compound  space group  system  method  remark  result
film of Ta(110) on ZnWO4(010)  -  -  ML-r²SCAN+rVV10  this method failed a lab check  work of separation (WoS) 2.19 J/m²
Zn2GeF8  C2/m  -  ML-GW (G0W0@r²SCAN)  -  estimated electronic band gap 8.62 eV
Ga2Te5  Cc  -  ML-r²SCAN+rVV10  without LO-TO splitting  maximum zone-center phonon frequency (no LO-TO splitting) 244 cm⁻¹
Ti2N  Cmce  (001) surface  ML-r2SCAN  -  E_vac − E_F 3.86 eV